Surrogate-model predictions

crystal & space group & system & functional & remark & result \\
\hline
4H-SiC & - & S_Si-Ni_i complex & surrogate HSE06 & shallow levels aren't counted & transition level above valence band (+2/+1) 1.46 eV \\
wurtzite GaN & P63mc & extra F atom between lattice sites immediately neighbouring the Sb-on-Ga substitution & surrogate HSE06 & - & binding energy (positive if they attract) (Sb_Ga(+2) + F_i(-1) → Sb_Ga–F_i(+1)) 1.06 eV \\
monoclinic ZrO2 & - & nearest-neighbour configuration of In substituting for Zr and one F atom in place of a host O atom & ML-HSE06 & shallow levels aren't counted & E(+1/0) − E_VBM 0.34 eV \\
cubic BN & - & complex of a C atom occupying a N site and a Zr_B substitution & surrogate HSE06 & shallow levels aren't counted & thermodynamic +1/0 level above the valence band 0.48 eV \\
β-Ga2O3 & - & first-neighbour pair formed by the Te_O substitutional defect and a single Ca atom replacing Ga & ML-predicted HSE06 & - & pair binding energy for a Fermi level at the conduction band's bottom 0.06 eV \\
corundum (Al2O3) & - & Ga_Al-Sn_Al complex & ML-HSE06 & - & Fermi-level-dependent binding energy at mid-gap 0.03 eV \\
quartz (SiO2) & P3221 & Se_O substitution beside Fe in place of one Si atom & ML-estimated HSE06 & shallow levels aren't counted & +2/+1 level, VBM-referenced 0.85 eV \\
bixbyite In2O3 & - & W-on-In substitution directly beside one Fe atom in an interstitial position & estimated HSE06 & - & binding energy associated with W_In(+3) + Fe_i(0) → W_In–Fe_i(+3) 0.09 eV \\
wurtzite AlN & - & Si on Al's site next to Te on N's site & estimated HSE06 & - & binding energy (Fermi level at mid-gap) -0.37 eV \\
HfO2 & Pca21 & Ca_Hf-F_i complex & estimated HSE06 & - & binding energy, neutral complex from neutral partners 1.41 eV \\
β-Si3N4 & - & nearest-neighbour configuration of substitutional B on the Si site and a single Sn atom replacing Si & surrogate HSE06 & - & binding energy of the pair in charge state -3 -0.59 eV \\
wurtzite ZnO & - & Mn_i defect paired with an extra Li atom between lattice sites at nearest-neighbour distance & ML-predicted HSE06 & shallow levels aren't counted & +2/+1 level relative to the VBM 1.66 eV \\
Hf0.5Zr0.5O2 in hafnia's polar orthorhombic form, with Hf and Zr in alternate (001) planes & - & single Zr vacancy and interstitial F on neighbouring sites & ML-HSE06 & - & energy lowering upon pairing, v_Zr(-2) + F_i(-1) → v_Zr–F_i(-3) 1.53 eV \\